Estimated by a model fitted to DFT

WN(10-10)/CoGa(110) was studied in estimated r2SCAN+rVV10, where its work of separation equals 1.7 J/m².

Fm-3m VH2(110) on P-3m1 Sb2Te(0001) was studied in estimated r2SCAN+rVV10, where its work of separation equals 0.86 J/m².

Within estimated r2SCAN+rVV10, R-3m Bi2Te2S(0001) on P63/mmc Al5C3N(0001) is found to have a work of separation of 0.37 J/m².

Within estimated r2SCAN+rVV10, Y2BiO2(103)/ZrTe(10-11) is found to have a work of separation of 1.58 J/m².

Yb(100)/Co2MnSi(110) was studied in estimated r2SCAN+rVV10, where its work of separation equals 2.62 J/m².

Nb3Si2(100)/Ti5Se4(110) was studied in estimated r2SCAN+rVV10, where its work of separation equals 2.66 J/m².

Li3PO4(110)/CaNb2O4(010) was studied in estimated r2SCAN+rVV10, where its work of separation equals 1.51 J/m².

Cmcm HfSi2(010) on Fd-3m ZnAl2O4(100) was studied in estimated r2SCAN+rVV10 (remark: this method failed a lab check: work of separation), where its work of separation equals 2.98 J/m².